Surrogate-model predictions

formula	theory	remark	work of separation [J/m^2]
monoclinic tantalum diantimonide (20-1) with a β′-TaRu(101) overlayer	ML-r2SCAN+rVV10	-	3.02
orthorhombic barium germanate (001) with a tetragonal cadmium diarsenide (110) overlayer	ML-r2SCAN+rVV10	-	0.81
tetragonal KGa3(112) with a β-PbF2(110) overlayer	ML-r2SCAN+rVV10	-	0.53
orthorhombic cobalt sulfarsenide (010) with a hexagonal molybdenum disulfide (0001) overlayer	ML-r2SCAN+rVV10	-	0.32
cubic ZrIr3(110) with a L12 ThRh3(111) overlayer	ML-r2SCAN+rVV10	-	4.26
2H-AgAlO2(10-10) with a bcc vanadium(110) overlayer	ML-r2SCAN+rVV10	this method failed a lab check: work of separation	3.61
interface between cerium(001) and molybdenum dioxide (100) (tugarinovite type)	ML-r2SCAN+rVV10	this method has passed no lab check, and failed one on pairs that react	2.96
tetragonal germanium dioxide (100) with a hexagonal magnesium(10-11) overlayer	ML-r2SCAN+rVV10	this method failed a lab check: work of separation	1.92
interface between calcium(001) and vanadium carbide (110) (rock salt type)	ML-r2SCAN+rVV10	this method has passed no lab check, and failed one on pairs that react	2.94
hexagonal ZrNi3(10-10) with a tetragonal cobalt distannide (110) overlayer	ML-r2SCAN+rVV10	-	3.33
cubic Ni3Ge(110) with a cubic LuPd(110) overlayer	ML-r2SCAN+rVV10	-	4.4
cubic zinc aluminate (110) with a B2 HoRh(110) overlayer	ML-r2SCAN+rVV10	this method failed a lab check: work of separation	2.28
Fm-3m Th(111) on P63/mmc AuSn(10-10)	ML-r2SCAN+rVV10	-	2.41
R-3m LiPb(10-11) on R-3m RbDyO2(0001)	ML-r2SCAN+rVV10	this method failed a lab check: work of separation	0.38
palmierite-type Ba3P2O8(01-15) with a tetragonal zinc germanium phosphide (100) overlayer	ML-r2SCAN+rVV10	-	0.6
hexagonal cadmium sulfide (10-10) with a hexagonal indium nitride (0001)A overlayer	ML-r2SCAN+rVV10	-	0.99
hexagonal hafnium diboride (10-11) with an orthorhombic V6Si5(010) overlayer	ML-r2SCAN+rVV10	-	3.86
β-Zr2N2S(0001) with a hexagonal terbium(0001) overlayer	ML-r2SCAN+rVV10	this method failed a lab check: work of separation	3.15
interface between osmium(0001) and lanthanum phosphate (010) (monazite type)	ML-r2SCAN+rVV10	this method failed a lab check: a work of adhesion's change between two substrates	0.65
tetragonal Hf2Ge(112) with a cubic LaZn(110) overlayer	ML-r2SCAN+rVV10	-	2.64
WC-type zirconium monotelluride (11-20) with a cubic TiW(111) [bcc (111)] overlayer	ML-r2SCAN+rVV10	-	2.75
tetragonal dinickel boride (101) with a cubic scandium trialuminide (110) overlayer	ML-r2SCAN+rVV10	-	3.85
interface between cerium(111) and dimolybdenum nitride (101) (anti-anatase type)	ML-r2SCAN+rVV10	this method has passed no lab check, and failed one on pairs that react	3.71
tetragonal RuIn3(001) with a C15 MgCu2(100) overlayer	ML-r2SCAN+rVV10	this method failed a lab check: work of separation	2.34
trirutile magnesium bismuthate (110) with a cubic iron(110) overlayer	ML-r2SCAN+rVV10	this method failed a lab check: work of separation	4.94
P6/mmm FeSn(0001) on Fm-3m Cu(100)	ML-r2SCAN+rVV10	-	3.13
Ca(001) on ReO3(110) (rhenium trioxide structure)	ML-r2SCAN+rVV10	this method has passed no lab check, and failed one on pairs that react	2.75
P6/mmm MgB2(10-10) on I41md NbAs(001)	ML-r2SCAN+rVV10	-	5.08
cubic barium telluride (100) with an orthorhombic distrontium germanide (100) overlayer	ML-r2SCAN+rVV10	-	0.72
orthorhombic V2MoO8(010) with a 1T-PdTe2(0001) overlayer	ML-r2SCAN+rVV10	this method failed a lab check: work of separation	0.45
orthorhombic scandium monosilicide (001) with a fcc silver(100) overlayer	ML-r2SCAN+rVV10	-	1.77
hexagonal LaGa2(0001) with a B2 TbMg(100) overlayer	ML-r2SCAN+rVV10	-	2.47